According to an ML model of a dielectric-dependent hybrid + spin-orbit coupling, a PbZr$_{0.25}$Sn$_{0.75}$O$_3$/SrSn$_{0.75}$Ti$_{0.25}$O$_3$ heterostructure, strained to KTaO$_3$ (001) (remark: this method failed a lab check) has a conduction band offset of SrSn$_{0.75}$Ti$_{0.25}$O$_3$ with respect to PbZr$_{0.25}$Sn$_{0.75}$O$_3$ of 0.99 eV.
At the ML-RPBE level, a (31-1) slab of Ta-Al compound Ta$_{11}$Al$_4$ (space group P2/m) shows a RPBE-calculated sulfur adsorption energy ΔE_S* of -3.06 eV.
At the ML-r²SCAN with HSE06 band edges level, Ti$_3$SiC$_2$ on a GaN(000-1) substrate (remark: this method failed a lab check) shows an n-SBH of 0.30 eV.
According to ML-r²SCAN+rVV10, AsSSn$_2$ (space group R-3m) has a compression modulus of 67 GPa.
According to ML-r2SCAN meta-GGA, the Cu-Mg-Bi compound Cu$_2$MgBi (space group P6$_3$/mmc) has a compression modulus of 73 GPa.
At the ML-r²SCAN+rVV10 level, a (001) slab of Cu$_2$WTe$_4$ (copper tungsten telluride) (space group I-42m) shows a surface energy σ of 0.18 J/m2.
According to ML-r2SCAN meta-GGA, the Rh-Sr-Pt compound RhSr$_2$Pt$_9$ (space group R-3m) has a plasma energy of 3.51 eV.
According to ML-r2SCAN meta-GGA, a (001) slab of La-Pd-Sn compound LaPd$_2$Sn (space group Pmma) has an adsorption energy E$_{ads}$ of F at the r2SCAN level of -1.98 eV.